# Approximate values from a learned model for real and hypothetical materials (not first-principles results)

ML-r²SCAN gives Ca2Ag3PtAs4 (P-4m2) an unscreened Drude plasma frequency ħω_p of 4.06 eV.

ML-r²SCAN gives monoclinic ordered CaMg0.5Zn1.5 (P2/m) an unscreened Drude plasma frequency ħω_p of 5.32 eV.

ML-r²SCAN gives triclinic Y2HfMo3Pd2Rh2 (P1) an unscreened Drude plasma frequency ħω_p of 3.22 eV.

ML-r²SCAN predicts that tetragonal ZnCu6Bi3 (P4/mmm) has an unscreened Drude plasma frequency ħω_p of 5.66 eV.

ML-r²SCAN gives C15 YRh2 an unscreened Drude plasma frequency ħω_p of 3.66 eV.

ML-r²SCAN gives hexagonal Y3Tb11B4 (P6/mmm) an unscreened Drude plasma frequency ħω_p of 1.67 eV.

ML-r²SCAN gives cubic MgNiPtAl (F-43m) an unscreened Drude plasma frequency ħω_p of 7.07 eV.

ML-r2SCAN+rVV10 gives tetragonal BaSb2P2S (P4/mmm) an unscreened Drude plasma frequency ħω_p of 3.36 eV.

ML-r²SCAN predicts that orthorhombic Sr2Zn3 (Cmce) has an unscreened Drude plasma frequency ħω_p of 3.27 eV.

ML-r²SCAN gives AlRh4Zn2Ge (P4/mmm) an unscreened Drude plasma frequency ħω_p of 4.75 eV.

ML-r²SCAN gives orthorhombic Ca14AlCu7Sn15Ru9 (Pmma) an unscreened Drude plasma frequency ħω_p of 2.42 eV.

ML-r²SCAN predicts that monoclinic Sr2Pd6CuZn (C2/m) has an unscreened Drude plasma frequency ħω_p of 3.45 eV.

ML-r2SCAN+rVV10 predicts that monoclinic La6RhP2Ti3 (C2/m) has an unscreened Drude plasma frequency ħω_p of 1.82 eV.

ML-r²SCAN gives Ag2Au4Mn (I4/mmm) an unscreened Drude plasma frequency ħω_p of 6.03 eV.

ML-r²SCAN predicts that CuSiP (P-6m2) has an unscreened Drude plasma frequency ħω_p of 3.11 eV.

ML-r²SCAN predicts that monoclinic ordered Ba0.5Ca0.5LaGe2Ru2 (Pm) has an unscreened Drude plasma frequency ħω_p of 2.21 eV.